Properties predicted by machine learning for known or invented materials (not first-principles results).

ML-DFT (r2SCAN) run on TiNb2ON4 in Pmma, (001) surface finished: ionisation energy = 6.26 eV
ML-DFT (r2SCAN) run on In2VO4(PO4) in No. 26, neutral vacant O site (Va_O), O-rich finished: defect formation enthalpy ΔHf = 3.80 eV